Machine-learning estimates, not calculations

{"compound": "hexagonal Sm(0001)/hexagonal MoP(0001) interface", "method": "ML-r2SCAN+rVV10", "work of separation [J m-2]": 3.98}
{"compound": "tetragonal Ir3Si(101)/ε-Ni3N(0001) interface", "method": "ML-r2SCAN+rVV10", "work of separation [J m-2]": 4.98}
{"compound": "stannite-type Cu2CdSnTe4(001)/trigonal Mg3Sb2(10-11) interface", "method": "ML-r2SCAN+rVV10", "work of separation [J m-2]": 0.58}
{"compound": "body-centered cubic Li(100)/MgCu2-type NdPt2(100) interface", "method": "ML-r2SCAN+rVV10", "work of separation [J m-2]": 2.4}
{"compound": "orthorhombic IrGe(011)/tetragonal TlInTe2(100) interface", "method": "ML-r2SCAN+rVV10", "remark": "this method failed a lab check: work of separation", "work of separation [J m-2]": 0.79}
{"compound": "MgCu2-type YNi2(110)/rhombohedral RbIO3(11-20) interface", "method": "ML-r2SCAN+rVV10", "remark": "this method failed a lab check: work of separation", "work of separation [J m-2]": 4.35}
{"compound": "orthorhombic AuSn4(001)/cubic ScAl3(111) interface", "method": "ML-r2SCAN+rVV10", "work of separation [J m-2]": 1.47}
{"compound": "orthorhombic Ca2SiO4(010)/hexagonal K3P(10-10) interface", "method": "ML-r2SCAN+rVV10", "work of separation [J m-2]": 0.94}
{"compound": "cubic BaNbO3(100)/tetragonal CaHI(001) interface", "method": "ML-r2SCAN+rVV10", "remark": "this method failed a lab check: work of separation", "work of separation [J m-2]": 0.76}
{"compound": "tetragonal Fe2B(211)/cubic LaPb3(110) interface", "method": "ML-r2SCAN+rVV10", "work of separation [J m-2]": 1.98}
{"compound": "Cmcm ZrSi2(001) on Pnnm FeSe2(010)", "method": "ML-r2SCAN+rVV10", "remark": "this method failed a lab check: work of separation", "work of separation [J m-2]": 1.63}
{"compound": "t-ZrO2(001)/tetragonal ThOSe(001) interface", "method": "ML-r2SCAN+rVV10", "work of separation [J m-2]": 0.34}
{"compound": "hexagonal NbN(10-11)/orthorhombic CaAg(001) interface", "method": "ML-r2SCAN+rVV10", "work of separation [J m-2]": 2.23}
{"compound": "P63/mcm Zr5Ge3(10-10) on Im-3m Mo(110)", "method": "ML-r2SCAN+rVV10", "work of separation [J m-2]": 4.62}
{"compound": "CsCl-type VTc(111)/rhombohedral RbLuSe2(0001) interface", "method": "ML-r2SCAN+rVV10", "remark": "this method failed a lab check: work of separation", "work of separation [J m-2]": 0.46}
{"compound": "hexagonal V2AlC(0001)/hexagonal MgB2(10-11) interface", "method": "ML-r2SCAN+rVV10", "work of separation [J m-2]": 4.06}